Machine-learning estimates, not calculations

According to ML-estimated r²SCAN+rVV10, I4/mcm RbN3(112) on Fm-3m NaBr(100) has an interfacial work of separation of 0.25 J/m^2.

According to ML-estimated r²SCAN+rVV10, cubic Bi2Ru2O7(111) on a cubic Nb3Ge(111) substrate has an interfacial work of separation of 3.7 J/m^2.

At the ML-estimated r²SCAN+rVV10 level, hexagonal Co(10-10) on a cubic V3Sb(100) substrate shows an interfacial work of separation of 3.93 J/m^2.

According to ML-estimated r²SCAN+rVV10, cubic Rh(111) on a cubic Bi2Ru2O7(100) substrate has an interfacial work of separation of 1.82 J/m^2.

At the ML-estimated r²SCAN+rVV10 level, cubic YZn(100) on a cubic Co2FeAl(100) substrate shows an interfacial work of separation of 3.61 J/m^2.

At the ML-estimated r²SCAN+rVV10 level, Sr(001) in contact with C40-type TaSi2(11−21) (remark: this method has passed no lab check, and failed one on pairs that react) shows an interfacial work of separation of 1.6 J/m^2.

According to ML-estimated r²SCAN+rVV10, trigonal Ta2N(10-10) on an orthorhombic AlInN2(010) [wurtzite (10-10)] substrate (remark: this method failed a lab check: work of separation) has an interfacial work of separation of 3.25 J/m^2.

According to ML-estimated r²SCAN+rVV10, cubic Ac(110) on a cubic AcH2(110) substrate has an interfacial work of separation of 1.72 J/m^2.

At the ML-estimated r²SCAN+rVV10 level, cubic PrH2(110) on an orthorhombic CoB(210) substrate shows an interfacial work of separation of 2.3 J/m^2.

At the ML-estimated r²SCAN+rVV10 level, cubic YPt2(100) on a hexagonal Mg(0001) substrate shows an interfacial work of separation of 2.47 J/m^2.

At the ML-estimated r²SCAN+rVV10 level, cubic Nb3Sn(100) on an orthorhombic PbBi2S4(001) substrate (remark: this method failed a lab check: work of separation) shows an interfacial work of separation of 2.33 J/m^2.

According to ML-estimated r²SCAN+rVV10, cubic Rh(110) on a hexagonal NbSi2(10-10) substrate has an interfacial work of separation of 6.57 J/m^2.

According to ML-estimated r²SCAN+rVV10, tetragonal V8N(100) on a cubic CuAu3(100) substrate has an interfacial work of separation of 4.28 J/m^2.

At the ML-estimated r²SCAN+rVV10 level, hexagonal Mg(0001) on a hexagonal YSi2(10-11) substrate shows an interfacial work of separation of 1.39 J/m^2.

At the ML-estimated r²SCAN+rVV10 level, Pm-3m HfRu(111) on P63/mmc Hf(10-10) shows an interfacial work of separation of 5.13 J/m^2.

At the ML-estimated r²SCAN+rVV10 level, orthorhombic MoGe2(100) on a rhombohedral KPrS2(10-14) substrate (remark: this method failed a lab check: work of separation) shows an interfacial work of separation of 0.78 J/m^2.